Estimates, from a fitted model

# ML-estimated band gap [eV]
Na2Zn(SiS3)2: 3.72
NiH4PNO4: 4.22
La0.01In0.99Ag1.75Sb5.75Se11: 0.94
tetragonal NaAuN2 [I-42d]: 1.96
SrHgGe0.97Si0.03Se4: 2.36
La9Gd5C3O27: 5.49
Ba3MoO5I2: 3.17
Sr1.812H2.618F0.04Br0.96: 3.28
Gd4InSbS9: 2.11
AgSbSO: 2.09
MgSc2Te3.2S0.8: 1.25
Cs2HgH4Se1.9S0.1O2: 2.33
tetragonal AgIn0.89Ga0.11Te2 [I-42d]: 1.02
ZnAs0.05In0.95GaS4: 3.15
K2In3AgO6: 2.83
VIn0.6Fe0.4O4: 2.00
Li2SiTeO6: 5.12
K3Fe3As4Se3S9: 1.37
La1.99Nd0.01S3: 2.71
GdV2SbO8: 2.12
Pr0.95Nd1.05Hf2O7: 4.88
SrTi0.98Zr0.02O3: 3.21
Mg3Al2Ge3O12: 5.89
SiMg4S6: 4.30
CsPbI0.5Br2.5: 2.28
hexagonal CaTaNb3O11 [P6_322]: 3.70
NaScTe2O6: 4.21
Zn3Ag0.97K0.03PSe6: 2.06
BaNaVO4: 3.71
Si0.8Al0.2C: 2.85
Ag1.99Te0.8O0.2: 0.36
C51H33Cl3S0.03O3.97W4: 1.77